RuSi (space group P213), Al on Si's site by ML-HSE06 hybrid DFT (remark: further charges may be stable) => E(0/-) - E_VBM 0.01 eV
Ba2GeTe2Se2 (space group P21/m, No. 11), Ta-for-Ge substitution by ML-r2SCAN+rVV10 with HSE06 band edges (remark: further charges may be stable) => E(0/-) - E_VBM 1.42 eV
Mg3Mo2O9 (space group P21/m), interstitial O by ML-r2SCAN with HSE06 band edges (remark: further charges may be stable) => E(0/-) - E_VBM 2.96 eV
As2Te3 (space group C2/m), As on Te's site by ML-r2SCAN+rVV10 with HSE06 band edges (remark: further charges may be stable) => E(0/-) - E_VBM 0.02 eV
defect chalcopyrite Al2ZnTe4, La-for-Zn substitution by ML-DD-RSH-CAM (remark: further charges may be stable) => E(0/-) - E_VBM 2.36 eV
Sr3(PO4)2 (space group R-3m), Li on Sr's site by ML-HSE06 hybrid DFT (remark: further charges may be stable) => E(0/-) - E_VBM 0.52 eV
InP (space group F-43m, No. 216), P-on-In antisite defect by ML-HSE06 hybrid DFT (remark: further charges may be stable) => E(0/-) - E_VBM 1.60 eV
Bi2DyO4I (space group P4/mmm, No. 123), vanadium-for-Dy substitution by ML-r2SCAN with HSE06 band edges (remark: further charges may be stable; 4f levels left out) => E(0/-) - E_VBM 2.08 eV
CdMgTe2 (space group P3m1, No. 156), Rh-for-Mg substitution by ML-HSE06 hybrid DFT (remark: further charges may be stable) => E(0/-) - E_VBM 1.40 eV
In2Ba3As4 (space group C2/c, No. 15), As interstitial by ML-r2SCAN+rVV10 with HSE06 band edges (remark: further charges may be stable) => E(0/-) - E_VBM 0.50 eV
VInCu2Se4 (space group Ama2, No. 40), Se vacancy defect by ML-r2SCAN with HSE06 band edges (remark: further charges may be stable) => E(0/-) - E_VBM 1.10 eV
InCdPS (space group R3m, No. 160), Ag-for-Cd substitution by ML-r2SCAN+rVV10 with HSE06 band edges (remark: further charges may be stable) => E(0/-) - E_VBM 0.39 eV
ZrSiO4 (space group I41/a, No. 88), Al-for-Zr substitution by ML-DD-RSH-CAM (remark: further charges may be stable) => E(0/-) - E_VBM 1.97 eV
Mg2SiS4 (space group Cc, No. 9), N-for-S substitution by ML-r2SCAN with HSE06 band edges (remark: further charges may be stable) => E(0/-) - E_VBM 1.07 eV
GeSi2O6 (space group C2/c, No. 15), Co-for-Ge substitution by ML-HSE06 hybrid DFT (remark: further charges may be stable) => E(0/-) - E_VBM 2.29 eV
InZn2LiS4 (space group P-3m1, No. 164), Li-on-Zn antisite defect by ML-r2SCAN with HSE06 band edges (remark: further charges may be stable) => E(0/-) - E_VBM 0.30 eV